Estimates, from a fitted model

Columns: ML-estimated band gap [eV]; ML-estimated thermal conductivity [W m⁻¹ K⁻¹]; ML-estimated melting point T_m [K]; ML-estimated bulk modulus [GPa]
Ge$_{0.12}$TePb$_{0.88}$ | 0.29 1.36 1096 40.6
AgCoSnTe$_{4}$ | 0.33 0.78 891 35.2
Ti$_{0.75}$Zr$_{0.25}$P$_{2}$O$_{7}$ | 3.83 4.51 1410 72
BaP$_{2}$Sn | 1.33 2.68 1262 45.2
B$_{3}$CsMg$_{2}$O$_{7}$ | 6.96 2.77 1353 58
Ga$_{6}$O$_{14}$Sn$_{2}$Sr | 4.28 3.10 1819 163
AgAuO$_{4}$ | 1.27 8.1 790 63
Rb$_{1.8}$K$_{0.2}$AgPS$_{4}$ | 2.66 0.487 891 20.6
Se$_{6}$Si$_{2}$SnTl$_{2}$ | 1.77 0.486 850 22.4
GdNi$_{0.6}$Pd$_{0.4}$Bi | 0.09 2.02 1519 85
BiBr$_{7}$Cs$_{2}$Mn | 2.56 0.316 840 15.5
Ir2Co0.03Ni0.97O4 | 1.54 7.1 1654 198
Gd$_{4}$Pb$_{7}$Se$_{13}$ | 0.74 0.82 1462 53
B$_{0.7}$Tb$_{0.3}$NbO$_{4}$ (I4$_{1}$/amd) | 3.99 3.77 1756 187
K4Cd8Ga10Se25 | 2.33 0.93 1102 29.0
Cu$_{0.5}$Zn$_{0.5}$TeO$_{3}$ | 2.67 1.73 1105 49.8
AgCu$_{2}$PS$_{4}$ | 2.44 0.81 1055 81
C$_{0.15}$B$_{11.85}$Se | 2.90 30.3 2252 158
CaGeH$_{2}$O$_{4}$ | 5.61 3.38 1163 69
CsGaSi₂Se₅.₄O₀.₆ | 2.91 0.70 989 20.8
Na$_{0.77}$Cu$_{0.23}$In$_{5}$S$_{8}$ (Fd$\bar{3}$m) | 1.88 1.91 1263 65
Rb1.54Cu0.7Ti7.3O16 | 2.38 2.20 1730 134
NiPb$_2$Te$_2$ClO$_7$F | 3.01 1.06 1152 54
Eu$_{2}$S$_{3}$ | 1.69 1.92 1834 81